BeCN<sub>2</sub> (#119), substitutional Sb impurity at the Be site (SbBe)
functional: ML-r2SCAN with HSE06 band edges
remark: further charges may be stable
transition level above valence band (0/-1): 3.0 eV

Tl<sub>3</sub>GaSe<sub>3</sub> (#11), interstitial Ga (Ga<sub>i</sub>)
functional: ML-HSE
remark: further charges may be stable
transition level above valence band (0/-1): 1.0 eV

yttrium oxide (Y<sub>2</sub>O<sub>3</sub>) (#12), substitutional F impurity at the O site (FO)
functional: ML-DD-RSH-CAM
remark: further charges may be stable
transition level above valence band (0/-1): 6.4 eV

SrY<sub>2</sub>Si<sub>3</sub>O<sub>10</sub> (#2), substitutional N impurity at the O site (NO)
functional: ML-DD-RSH-CAM
remark: further charges may be stable
transition level above valence band (0/-1): 4.3 eV

K<sub>7</sub>Mg<sub>3</sub>Ru<sub>2</sub>Nb<sub>2</sub>O<sub>12</sub>F<sub>9</sub> (#129), substitutional vanadium impurity at the Nb site
functional: ML-r2SCAN with HSE06 band edges
remark: further charges may be stable
transition level above valence band (0/-1): 2.0 eV

MoTe2 (P63/mmc), N on Te's site
functional: ML-r2SCAN+rVV10 with HSE06 band edges
remark: further charges may be stable
transition level above valence band (0/-1): 0.5 eV

KZn2(BO3)Br2 (R32), V_B center
functional: ML-r2SCAN with HSE06 band edges
remark: further charges may be stable
transition level above valence band (0/-1): 2.3 eV

RbAsF6 (R-3m), F vacancy
functional: ML-DD-RSH-CAM
remark: further charges may be stable
transition level above valence band (0/-1): 9.3 eV

barium magnesium tungstate (Ba<sub>2</sub>MgWO<sub>6</sub>) (#225), substitutional N impurity at the O site (NO)
functional: ML-HSE
remark: further charges may be stable
transition level above valence band (0/-1): 1.7 eV

Ge3O4 (P42/mbc), C on O's site
functional: ML-HSE
remark: further charges may be stable
transition level above valence band (0/-1): 0.9 eV

ordered ZnSe<sub>0.25</sub>Te<sub>0.75</sub> (#215), Te vacancy (VTe)
functional: ML-r2SCAN with HSE06 band edges
remark: further charges may be stable
transition level above valence band (0/-1): 1.6 eV

YNbO4 (C2/c), Zr on Nb's site
functional: ML-HSE
remark: further charges may be stable
transition level above valence band (0/-1): 0.8 eV

Ba5Ga6O14 (P21/c), La on Ba's site
functional: ML-r2SCAN with HSE06 band edges
remark: further charges may be stable
transition level above valence band (0/-1): 4.6 eV

LuMo(PO<sub>4</sub>)<sub>3</sub> (#148), substitutional C impurity at the O site (CO)
functional: ML-DD-RSH-CAM
remark: further charges may be stable
transition level above valence band (0/-1): 4.0 eV

beta-RbNdMo<sub>2</sub>O<sub>8</sub>, substitutional Mg impurity at the Nd site (MgNd)
functional: ML-HSE
remark: further charges may be stable; 4f levels left out
transition level above valence band (0/-1): 1.1 eV

BaSnS3 (C2/c), Pd on S's site
functional: ML-HSE
remark: further charges may be stable
transition level above valence band (0/-1): 1.6 eV

ZrS2 (R-3m), Er on Zr's site
functional: ML-r2SCAN+rVV10 with HSE06 band edges
remark: further charges may be stable; 4f levels left out
transition level above valence band (0/-1): 0.0 eV

BaGeTeO<sub>6</sub> (#149), substitutional N impurity at the O site (NO)
functional: ML-HSE
remark: further charges may be stable
transition level above valence band (0/-1): 3.0 eV

ZnCo<sub>2</sub>S<sub>4</sub> (#227), S vacancy (VS)
functional: ML-DD-RSH-CAM
remark: further charges may be stable
transition level above valence band (0/-1): 1.5 eV

HfZr3O8 (I-42m), Nb on Hf's site
functional: ML-r2SCAN with HSE06 band edges
remark: further charges may be stable
transition level above valence band (0/-1): 4.4 eV

LiCa2TcN4 (P21/m), interstitial N
functional: ML-r2SCAN with HSE06 band edges
remark: further charges may be stable
transition level above valence band (0/-1): 2.0 eV

SrB<sub>2</sub>S<sub>4</sub> (#14), substitutional Bi impurity at the S site (BiS)
functional: ML-HSE
remark: further charges may be stable
transition level above valence band (0/-1): 1.9 eV

AsSeF (#11), interstitial F (F<sub>i</sub>)
functional: ML-r2SCAN+rVV10 with HSE06 band edges
remark: further charges may be stable
transition level above valence band (0/-1): 1.0 eV

stannite CZTS, substitutional Br impurity at the S site (BrS)
functional: ML-HSE
remark: further charges may be stable
transition level above valence band (0/-1): 1.1 eV